GaAs0.6875Sb0.3125/Hg0.1875Mg0.8125Se (substrate: In0.375Ga0.625As(001)) by ML-HSE06 + SOC (remark: this method failed a lab check) -> valence-band edge of the first layer above that of the second layer 1.6 eV
Al0.0625Ga0.9375Sb/InSb (substrate: InSb(110)) by ML-HSE06 + SOC (remark: this method failed a lab check) -> valence-band edge of the first layer above that of the second layer 0.2 eV
Hg0.125Cd0.875Te/Hg0.5Mg0.5Se0.4375Te0.5625 on CdTe(110) by ML-HSE06 + SOC (remark: this method failed a lab check) -> valence-band edge of the first layer above that of the second layer 0.2 eV
In0.6875Al0.3125As0.5P0.5/In0.6875Al0.3125As0.4375Sb0.5625 (substrate: AlAs0.8125Sb0.1875(001)) by ML-HSE06 + SOC (remark: this method failed a lab check) -> valence-band edge of the first layer above that of the second layer -1.0 eV
In0.875Al0.125P/In0.3125Al0.6875As (substrate: GaAs(001)) by ML-HSE06 + SOC (remark: this method failed a lab check) -> valence-band edge of the first layer above that of the second layer -0.2 eV
Al0.75Ga0.25As0.625Sb0.375/Hg0.4375Cd0.0625Mg0.5S0.4375Te0.5625 (substrate: In0.25Al0.75As(001)) by ML-HSE06 + SOC (remark: this method failed a lab check) -> valence-band edge of the first layer above that of the second layer 0.4 eV
Al0.4375Ga0.5625As/InAs0.1875P0.8125 (substrate: Si0.03125Ge0.96875(001)) by ML-HSE06 + SOC (remark: this method failed a lab check) -> valence-band edge of the first layer above that of the second layer -0.1 eV
In0.375Ga0.625N/AlN (substrate: AlN(0001)) by ML-HSE06 + SOC (remark: this method failed a lab check) -> valence-band edge of the first layer above that of the second layer 1.3 eV
InAs0.0625P0.9375/GaAs (substrate: InP(001)) by ML-HSE06 + SOC (remark: this method failed a lab check) -> valence-band edge of the first layer above that of the second layer -0.6 eV
In0.5625Ga0.4375As/Al0.0625Ga0.9375Sb (substrate: InP(001)) by ML-HSE06 + SOC (remark: this method failed a lab check) -> valence-band edge of the first layer above that of the second layer -0.8 eV
Hg0.625Mg0.375S/In0.25Al0.75As (substrate: Ge(110)) by ML-HSE06 + SOC (remark: this method failed a lab check) -> valence-band edge of the first layer above that of the second layer -0.8 eV
Hg0.625Mg0.375Te/Hg0.4375Cd0.5Mg0.0625Te (substrate: CdTe(001)) by ML-HSE06 + SOC (remark: this method failed a lab check) -> valence-band edge of the first layer above that of the second layer -0.1 eV
Si0.75Ge0.25/Si0.90625Sn0.09375 (substrate: Ge(001)) by ML-HSE06 + SOC (remark: this method failed a lab check) -> valence-band edge of the first layer above that of the second layer 0.0 eV
In0.8125Al0.1875As0.75P0.25/CdSe0.9375Te0.0625 (substrate: InP(001)) by ML-HSE06 + SOC (remark: this method failed a lab check) -> valence-band edge of the first layer above that of the second layer 0.4 eV
Ga0.375Al0.625As/Cd0.25Mg0.75S0.6875Te0.3125 (substrate: InP(001)) by ML-HSE06 + SOC (remark: this method failed a lab check) -> valence-band edge of the first layer above that of the second layer 0.8 eV
In0.0625Al0.4375Ga0.5N/GaN (substrate: AlN(0001)) by ML-HSE06 + SOC (remark: this method failed a lab check) -> valence-band edge of the first layer above that of the second layer -0.3 eV
Ge/AlAs0.75P0.25 (substrate: GaAs(001)) by ML-HSE06 + SOC (remark: this method failed a lab check) -> valence-band edge of the first layer above that of the second layer 1.3 eV
MgS0.3125Te0.6875/In0.375Al0.3125Ga0.3125As (substrate: InAs(110)) by ML-HSE06 + SOC (remark: this method failed a lab check) -> valence-band edge of the first layer above that of the second layer -0.9 eV
Cd0.75Mg0.25S0.875Se0.125/In0.125Al0.875As0.25Sb0.75 (substrate: InP(110)) by ML-HSE06 + SOC (remark: this method failed a lab check) -> valence-band edge of the first layer above that of the second layer -2.0 eV
Al0.0625Ga0.9375P0.625Sb0.375/In0.3125Ga0.6875As0.625P0.375 (substrate: GaAs0.9375Sb0.0625(001)) by ML-HSE06 + SOC (remark: this method failed a lab check) -> valence-band edge of the first layer above that of the second layer 0.3 eV
InAs0.625P0.375/In0.5625Ga0.4375P0.375Sb0.625 (substrate: GaSb(001)) by ML-HSE06 + SOC (remark: this method failed a lab check) -> valence-band edge of the first layer above that of the second layer -0.4 eV
In0.375Ga0.625As0.8125Sb0.1875/Zn0.4375Cd0.5625Se on GaAs(001) by ML-HSE06 + SOC (remark: this method failed a lab check) -> valence-band edge of the first layer above that of the second layer 1.2 eV
InN/AlN (substrate: AlN(0001)) by ML-HSE06 + SOC (remark: this method failed a lab check) -> valence-band edge of the first layer above that of the second layer 1.6 eV
Al0.25Ga0.75Sb/In0.375Ga0.625As (substrate: InAs(001)) by ML-HSE06 + SOC (remark: this method failed a lab check) -> valence-band edge of the first layer above that of the second layer 0.3 eV
In0.125Al0.0625Ga0.8125As/In0.125Al0.875P on GaAs(001) by ML-HSE06 + SOC (remark: this method failed a lab check) -> valence-band edge of the first layer above that of the second layer 0.9 eV
In0.4375Al0.5625Sb/In0.4375Ga0.5625Sb (substrate: AlSb(001)) by ML-HSE06 + SOC (remark: this method failed a lab check) -> valence-band edge of the first layer above that of the second layer -0.3 eV
Zn0.125Mg0.875S0.6875Se0.3125/In0.3125Al0.6875As0.9375Sb0.0625 (substrate: MgS(001)) by ML-HSE06 + SOC (remark: this method failed a lab check) -> valence-band edge of the first layer above that of the second layer -2.1 eV
AlP0.75Sb0.25/GaAs0.75P0.125Sb0.125 on Si0.5Ge0.5(001) by ML-HSE06 + SOC (remark: this method failed a lab check) -> valence-band edge of the first layer above that of the second layer -0.5 eV
In0.4375Ga0.5625As/In0.5Al0.375Ga0.125As on InP(001) by ML-HSE06 + SOC (remark: this method failed a lab check) -> valence-band edge of the first layer above that of the second layer 0.2 eV
In0.9375Ga0.0625As0.1875P0.8125/In0.9375Ga0.0625As0.75P0.25 on InP(001) by ML-HSE06 + SOC (remark: this method failed a lab check) -> valence-band edge of the first layer above that of the second layer -0.3 eV
Zn0.4375Mg0.5625Te/InSb (substrate: ZnTe(001)) by ML-HSE06 + SOC (remark: this method failed a lab check) -> valence-band edge of the first layer above that of the second layer -1.4 eV
Al0.5625Ga0.4375As/InP (substrate: AlP0.5625Sb0.4375(001)) by ML-HSE06 + SOC (remark: this method failed a lab check) -> valence-band edge of the first layer above that of the second layer 0.2 eV